Machine-learning estimates, not calculations

formula & space group & system & functional & remark & result \\
\hline
CuAu-type InGaAs$_{2}$ & - & K-N pair (K$_{\mathrm{i}}$–N$_{\mathrm{i}}$), an ordered alloy & estimated HSE06 hybrid DFT & - & pair binding energy (> 0 is attractive) for E$_{F}$ = E$_{v}$ + E$_{g}$/2 0.56 eV \\
SiC & P63mc & In migration by the vacancy mechanism, 4H, on Si's site, paired with a vacancy of Si, charge -2 & ML-r2SCAN meta-GGA & - & migration barrier 3.34 eV \\
orthorhombic hafnium dioxide (HfO$_{2}$) & Pca2$_{1}$ & defect pair of a N substitutional on O and vanadium at an interstitial site & ML-HSE06 hybrid DFT & - & pair binding energy (> 0 is attractive) for (N$_{\mathrm{O}}$-vanadium$_{\mathrm{i}}$)$^{•}$ formed from N$_{\mathrm{O}}$′ + vanadium$_{\mathrm{i}}^{••}$ 0.94 eV \\
WS2 & P63/mmc & Ba migration by the interstitial mechanism, bulk 2H, charge +2 & estimated HSE06 hybrid DFT & - & migration barrier 1.33 eV \\
θ-aluminium oxide & - & Sc interstitial migration, 3+ charge state & ML-estimated HSE06 hybrid DFT & - & migration barrier 1.13 eV \\
diamond-cubic Ge & Fd-3m & P on Ge's site next to Zn on Ge's site & ML-predicted HSE06 hybrid DFT & - & pair binding energy (> 0 is attractive) for neutral defects 1.65 eV \\
2H-molybdenum(IV) sulfide & P6$_{3}$/mmc & As-Nb pair (As$_{\mathrm{S}}$–Nb$_{\mathrm{Mo}}$) & ML-HSE06 hybrid DFT & shallow levels aren't counted & charge-state transition level (-/2-) referenced to the VBM 0.95 eV \\
ZnTe & F-43m & Li on Zn's site next to interstitial F & surrogate HSE06 hybrid DFT & - & pair binding energy (> 0 is attractive) for n-type limit, E$_{F}$ = E$_{c}$ -0.17 eV \\
ordered crystalline indium gallium zinc oxide & - & Ta interstitial migration, 3+ charge state & ML-predicted r2SCAN meta-GGA & - & migration barrier 1.22 eV \\
wurtzite AlN & P63mc & interstitial Na next to interstitial Ni & ML-HSE06 hybrid DFT & shallow levels aren't counted & charge-state transition level (3+/2+) referenced to the VBM 0.61 eV \\
gallium monophosphide (GaP) & - & Nb-Co pair (Nb$_{\mathrm{Ga}}$–Co$_{\mathrm{i}}$) & ML-predicted HSE06 hybrid DFT & - & pair binding energy (> 0 is attractive) for (Nb$_{\mathrm{Ga}}$-Co$_{\mathrm{i}}$)$^{×}$ formed from Nb$_{\mathrm{Ga}}^{×}$ + Co$_{\mathrm{i}}^{×}$ 0.67 eV \\
wurtzite GaN & P63mc & Be on Ga's site next to K on Ga's site & ML-estimated HSE06 hybrid DFT & - & pair binding energy (> 0 is attractive) for (Be$_{\mathrm{Ga}}$-K$_{\mathrm{Ga}}$)′′ formed from Be$_{\mathrm{Ga}}$′ + K$_{\mathrm{Ga}}$′ 0.49 eV \\
anatase TiO2 & I41/amd & Mg on Ti's site next to Sb on Ti's site & ML-predicted HSE06 hybrid DFT & - & pair binding energy (> 0 is attractive) for neutral defects 2.52 eV \\
beta-gallia & C2/m & C-vacancy pair (C$_{\mathrm{O}}$–V$_{\mathrm{Ga}}$) & ML-predicted HSE06 hybrid DFT & - & pair binding energy (> 0 is attractive) for (C$_{\mathrm{O}}$-V$_{\mathrm{Ga}}$)$^{••••}$ formed from C$_{\mathrm{O}}^{••••}$ + V$_{\mathrm{Ga}}^{×}$ 7.1 eV \\
cuprite (dicopper oxide) & - & As-K pair (As$_{\mathrm{O}}$–K$_{\mathrm{i}}$) & ML-HSE06 hybrid DFT & shallow levels aren't counted & charge-state transition level (+/0) referenced to the VBM 0.29 eV \\
zincblende boron monoarsenide & - & Pd interstitial migration, 1+ charge state & ML-estimated r2SCAN meta-GGA & - & migration barrier 1.01 eV \\